These calculated values have been blurred a little, so none is exact.

The impurity energy in bulk Si₀.₅Ge₀.₅ relative to bulk germanium that approximate HSE06 assigns to Se in place of Ge or Si at the interface of Si0.5Ge0.5 on Ge(001) (1.55×10¹⁴ per cm²) (remark: the alloy is an ordered stand-in) is -0.19 eV.
For Ag migration by the vacancy mechanism in Au (Fm-3m, fcc, on Au's site, paired with a vacancy of Au), we find the approximate r²SCAN highest transition-state energy among solute hops to be about 0.85 eV.
Evaluating the E_seg (relative to bulk GaAs) for Cu as an interstitial at the interface of Al0.25Ga0.75As on GaAs(001) (0.78×10¹⁴ per cm²) with approximate r²SCAN gives about 0.0 eV.
Checked the approximate HSE06 metastable trap depth Ec − Et (3+/2+) for a Ta–vacancy defect pair (Ta(Sn)–V(O)) in rutile SnO₂ and got about 0.9 eV.
Next is Sn substituting for Ge or Si at the Si/Si₀.₇₅Ge₀.₂₅(001) interface (areal density 1.66 × 10¹⁴ cm⁻²) (remark: the alloy is an ordered stand-in), where approximate r²SCAN puts the energy difference ΔE (Ge site in the 2nd Si₀.₇₅Ge₀.₂₅ atomic plane minus main interfacial site) at about 0.0 eV.
For a system consisting of diffusion of interstitial He in TiO₂ (I4₁/amd, anatase, net charge 0), the approximate HSE06 E_mig for 3D diffusion is 0.1 eV.
The trap level Et − Ev (0/−) that approximate HSE06 assigns to a Si–vacancy defect pair (Si(Al)–V(N)) in wurtzite AlN is about 5.1 eV.
Approximate r²SCAN puts the trap level Et − Ev (0/−) for a Hf–Hf defect pair (Hf(Al)–Hf(Al)) in theta-Al₂O₃ (remark: the host may rearrange around Hf_Al–Hf_Al(-1)) at 4.68 eV.
In approximate r2SCAN+rVV10 with HSE06 band edges, the conduction band discontinuity ΔEc (positive if higher in GaN) associated with hexagonal GaN(112̄0)/tetragonal AgAuF₄(100) is 0.02 eV.
For vacancy-assisted diffusion of substitutional Al on Ti sites in Ti (P6₃/mmc, hcp), we find the approximate r²SCAN highest transition-state energy among solute hops to be about 0.7 eV.
